Within ML-r²SCAN+rVV10, the (20-21) surface of BaSr2Sb2 in P-3m1 is found to have a surface energy of 0.57 J/m2.